These calculated values have been blurred a little, so none is exact.

The short answer is that the approximate HSE06 Eb (positive means attraction) for neutral pair from neutral constituents for an Al–H defect pair (Al_Si–Hᵢ) in zircon-type hafnium silicate is about 6.26 eV.
In approximate HSE06, the Eb (positive means attraction) for neutral pair from neutral constituents associated with a C–H defect pair (Cᵢ–Hᵢ) in diamond (carbon) is about 4.12 eV.
With exchange and correlation described by approximate HSE06, the Eb (positive means attraction) for neutral pair from neutral constituents for a C–H defect pair (C_O–Hᵢ) in ordered Hf₀.₅Zr₀.₅O₂ (Pc, ordered alloy phase) is 3.1 eV.
In the case of a Bi–Pt defect pair (Bi_Si–Pt_Si) in c-silicon, the Eb (positive means attraction) for neutral pair from neutral constituents from approximate HSE06 is 0.6 eV.
Approximate HSE06 predicts the Eb (positive means attraction) for neutral pair from neutral constituents for O on S's site next to O on S's site in 2H-MoS2 (P63/mmc) to be about 0.78 eV.
For a Be–Zn defect pair (Be_Ga–Zn_Ga) in gallium antimonide-I, the Eb (positive means attraction) for neutral pair from neutral constituents expected from approximate HSE06 is about -0.87 eV.
Here the Eb (positive means attraction) for neutral pair from neutral constituents for a Li–vacancy defect pair (Li_Zn–Vac_In) in IGZO (InGaZnO₄) (P2/m, ordered alloy phase) (remark: Li_Zn–v_In(0) can rearrange into a lower defect; the host may rearrange around Li_Zn–v_In(0); Li_Zn–v_In can rearrange into a lower defect; the host may rearrange around v_In(0)) is given by approximate HSE06 as 0.6 eV.
The approximate HSE06 result for the Eb (positive means attraction) for neutral pair from neutral constituents of F on O's site next to Zr on Hf's site in monoclinic HfO2 (P21/c) is about 0.89 eV.
The entry for C on N's site next to interstitial H in β-Si3N4 (P63/m) records the approximate HSE06 Eb (positive means attraction) for neutral pair from neutral constituents as about 4.11 eV.
Entry for a Mg–W defect pair (Mg_Zn–W_In) in IGZO (InGaZnO₄) (P2/m, ordered alloy phase): approximate HSE06 Eb (positive means attraction) for neutral pair from neutral constituents = about -0.16 eV.
For F on O's site next to Nb on Ti's site in anatase TiO2 (I41/amd), the Eb (positive means attraction) for neutral pair from neutral constituents at the approximate HSE06 level of theory is 0.05 eV.
Method: approximate HSE06; property: Eb (positive means attraction) for neutral pair from neutral constituents; structure: Be on Ga's site next to In on Ga's site in wurtzite GaN (P63mc); value: about -0.14 eV.
The approximate HSE06 number for the Eb (positive means attraction) for neutral pair from neutral constituents of Ga on Si's site next to interstitial Li in diamond cubic Si (Fd-3m) is 1.52 eV.
The value we adopt for the approximate HSE06 Eb (positive means attraction) for neutral pair from neutral constituents of a Sc–Y defect pair (Sc_Zr–Y_Zr) in m-zirconia (remark: the host may rearrange around Sc_Zr–Y_Zr(0)) is about 1.55 eV.
[approximate HSE06] The Eb (positive means attraction) for neutral pair from neutral constituents for an O–O defect pair (O_N–O_N) in β-silicon nitride (remark: the host may rearrange around O_N(0)) is about 1.70 eV.
Entry for Ge on Ga's site next to Ge on Ga's site in β-Ga2O3 (C2/m): approximate HSE06 Eb (positive means attraction) for neutral pair from neutral constituents = about -0.16 eV.
